Calculated results with some random noise added

Crystal & Case & Theory & 0/-1 level relative to the VBM [eV] \\
\hline
monoclinic HfO2 & complex of one Ta atom in place of a host Hf atom and Al substituting for Hf at nearest-neighbour separation & approximate HSE06 & 5.02 \\